amorphous Ge80Bi20 oxide
functional: ML-r²SCAN
remark: a learned potential made the glass
static k value: 8.6

Bi2VTe4 [R-3m]
functional: ML-r²SCAN+rVV10, with PBEsol+U's ε∞
ε_s: 48.2